Mg2FeRh5Ga2 in P4/mbm, (1 1 0) slab | ML-r2SCAN | surface energy γ 1.89 J m⁻²
SrP(10-10) covered by LiOH(001) | ML-r2SCAN+rVV10 (remark: this method failed a lab check) | work of separation per unit area 0.70 J m⁻²
Pm-3m YB6(110) on P63/mcm Hf5Al3N(10-10) | ML-r2SCAN+rVV10 (remark: this method failed a lab check) | work of separation per unit area 3.55 J m⁻²
amorphous La22.6Si12.7Zr3.1O54.3N7.4 | ML-HSE06 (remark: a learned potential made the glass) | predicted bandgap with tail states 4.52 eV
Ru2PdAl3 in Cmmm, (010) surface | ML-r2SCAN | E_vac − EF 4.74 eV
Si0.3125Ge0.625Sn0.0625/GaP0.0625As0.9375 heterostructure (substrate: GaAs(001)) | ML-HSE06 + SOC (remark: this method failed a lab check) | band offset CBM(GaAs0.9375P0.0625) − CBM(Si0.3125Ge0.625Sn0.0625) 0.02 eV
InAs/In0.6875Al0.3125As0.25P0.75 heterostructure (substrate: GaP0.375Sb0.625(001)) | ML-HSE06 + SOC (remark: this method failed a lab check) | band offset CBM(In0.6875Al0.3125As0.25P0.75) − CBM(InAs) 0.78 eV
Ca7VZn6Ir3 in P-3m1 | ML-r2SCAN | free-carrier plasma frequency 2.41 eV